Predictions of a model fitted to DFT (not simulated directly)

Formula; Symmetry; System; Functional; Remark; Result
amorphous Ge11Ga15Te51Se23; -; -; ML-r²SCAN+D3; a learned potential made the glass; estimated gap without tail states 1.07 eV
Y(0001) on C(111) (diamond structure); -; -; ML-r²SCAN+rVV10; this method failed a lab check; work of separation 2.60 J/m²
In0.1875Al0.8125As0.4375P0.5625/ZnS0.5Se0.25Te0.25 heterostructure, (001) orientation, at the in-plane lattice constant of GaAs; -; -; ML-HSE06 with spin–orbit coupling; this method failed a lab check; hole barrier from the first layer into the second 0.06 eV
RuV/HfSiO4 interface; -; -; ML-r2SCAN; a learned potential made the glass; unrelaxed work of separation 1.71 J/m²
Bi; R-3m; isolated Co solute atom; ML-r²SCAN+rVV10; -; heat of solution from its element 2.28 eV
Ti-Zr-Ta-O glass (cation ratio Ti:Zr:Ta = 61:26:13); -; -; ML-r²SCAN with HSE06's shift; "a learned potential made the glass; this method failed a lab check"; estimated Tauc gap 4.16 eV
tantalum palladium carbide Ta2Pd2C; P-3m1; V_{C}^{0} center, C-rich chemical potentials; ML-r2SCAN; -; defect formation energy 2.00 eV
La2Pt3Ga intermetallic; Fmmm; V_{Pt}^{0} center, Pt-rich chemical potentials; ML-r2SCAN; -; defect formation energy 1.81 eV
amorphous SiO2/HfO2 with an oxide layer of 50% Ba and 50% W, at 3.6×10¹⁴ cations/cm²; -; -; ML-r2SCAN; "a learned potential made the glass; this method failed a lab check; the HfO2 is largely crystalline"; threshold shift -0.815 V
Os4Ir5 intermetallic; I4/mmm; interstitial osmium diffusion, path: the easiest; ML-r²SCAN on a learned potential's paths; -; migration barrier 0.95 eV
ZnO(0001) contacted by Nb3Ga; -; -; ML-r²SCAN with HSE06 band edges; this method failed a lab check; electron barrier -0.59 eV
LiCrSiO4; I4mm; -; ML-r²SCAN+U; -; estimated band gap 3.18 eV